Li2Al2Ge2AsSe8 [P-1], Li vacancy, in the growth that favours it most by ML-r²SCAN with HSE06 band edges (remark: further charges may be stable) -> formation energy with Fermi level in mid gap 0.2 eV
monoclinic Li2La4CuAuO12 [C2/m] by ML-r²SCAN+U -> hole mass 3 m_e
Zn2O(OH)2 [P-3m1] by ML-r²SCAN+rVV10 -> hole mass 1.9 m_e
largely disordered Mo3Ca–a-HfO2 interface, interfacial oxygen 7 nm⁻² by ML-r2SCAN (remark: a learned potential made the glass) -> unrelaxed work of separation 3.3 J/m²
tetragonal Ag2HgSiS4 [I-42m], (001) surface by ML-r2SCAN -> ionization potential 5.3 eV
monoclinic Nb2Mo2O11 [Cm], (010) surface by ML-r2SCAN -> surface energy 0.9 J/m²
K0.5Na0.5TaO3/LaGaO3 on SrTiO3(001) by an ML model of a dielectric-dependent hybrid with spin–orbit coupling (remark: this method failed a lab check) -> hole barrier from the first layer into the second -0.1 eV
Al(111) on top of Al-terminated AlB2(10−14) (aluminium diboride structure) by ML-r²SCAN+rVV10 (remark: this method failed a lab check) -> work of separation 1.9 J/m²